| Formula | Space group | System | Theory | Remark | Charge-state transition level (0/+) referenced to the VBM [eV] |
|---|---|---|---|---|---|
| K2PuSbTe4 | P2/m | substitutional bromine impurity at the tellurium site (Br_Te) | ML-r2SCAN+rVV10 with HSE06 band edges | further charges may be stable | 1.13 |
| SrSnO3 (strontium stannate) | I4/mcm | substitutional antimony impurity at the tin site (Sb_Sn) | ML-DD-RSH-CAM | further charges may be stable | 4.84 |